Estimated by a model fitted to DFT

At the estimated r2SCAN level, vacancy-assisted Nb on C sites (with V_C) in charge state +1 in SiC in P63mc (4H) shows a migration barrier of 5.42 eV.
At the surrogate HSE06 level, Li on Hf's site next to S on O's site in monoclinic HfO2 shows a stabilization energy of the pair in Li_Hf(-1) + S_O(+6) → Li_Hf–S_O(+5) of 6.14 eV.